crystal, theory, remark, electron barrier [eV]
"Fm-3m HoTe(100) on F-43m CuI(111)A, fit 2", ML-r²SCAN+rVV10 with HSE06 band edges, this method failed a lab check; 4f levels left out, 0.92
TaRuSb (110) (F4̄3m) with a Pt (111) (Fm3̄m) overlayer, ML-r²SCAN+rVV10 with HSE06 band edges, this method failed a lab check, 0.60
Ag₂BaGeS₄ (110) (I4̄2m) with a NbB₂ (101̄1) (P6/mmm) overlayer, ML-r²SCAN+rVV10 with HSE06 band edges, this method failed a lab check, 0.85
MoTe₂ (0001) (P6₃/mmc) with a W₂C (101) (Pbcn) overlayer, ML-r²SCAN+rVV10 with HSE06 band edges, this method failed a lab check, 0.40
Im-3m Cr(110) on P42/mnm MgSb2O6(101), ML-r²SCAN+rVV10 with HSE06 band edges, this method failed a lab check, -0.11
Pnma IrSi(010) on Pnma GdGaO3(110), ML-r²SCAN+rVV10 with HSE06 band edges, this method failed a lab check; 4f levels left out, 2.05
Fd-3m LaRh2(111) on R-3m Sb2Te3(0001), ML-r²SCAN+rVV10 with HSE06 band edges, this method failed a lab check, -0.07
SrHfO₃ (010) (Pnma) with an YRh₂ (100) (Fd3̄m) overlayer, ML-r²SCAN+rVV10 with HSE06 band edges, this method failed a lab check, 1.79
NaHF₂ (011̄2) (R3̄m) with a ZrNi₃ (0001) (P6₃/mmc) overlayer, ML-r²SCAN+rVV10 with HSE06 band edges, this method failed a lab check, 2.22
InGaSb₂ (112) (P4̄m2) [zincblende (110)] with an Ir₄Si₅ (001) (P2₁/m) overlayer, ML-r²SCAN+rVV10 with HSE06 band edges, this method failed a lab check, 0.09
Lu₂O₃ (110) (Ia3̄) with a Dy (0001) (P6₃/mmc) overlayer, ML-r²SCAN+rVV10 with HSE06 band edges, this method failed a lab check; 4f levels left out, 0.98
P6/mmm YSi2(10-10) on R-3m GaGeTe(0001), ML-r²SCAN+rVV10 with HSE06 band edges, this method failed a lab check, 0.40
SnSe (100) (Pnma) with an IrGe (001) (Pnma) overlayer, ML-r²SCAN+rVV10 with HSE06 band edges, this method failed a lab check, 0.36
BaMoO₄ (001) (I4₁/a) with an In (001) (I4/mmm) overlayer, ML-r²SCAN+rVV10 with HSE06 band edges, this method failed a lab check, 0.97
La₂O₃ (011̄1) (P3̄m1) with a TiSi₂ (010) (Fddd) overlayer, ML-r²SCAN+rVV10 with HSE06 band edges, this method failed a lab check, 1.68
LaCuOS (101) (P4/nmm) with a TbHg (110) (Pm3̄m) overlayer, ML-r²SCAN+rVV10 with HSE06 band edges, this method failed a lab check; 4f levels left out, 0.98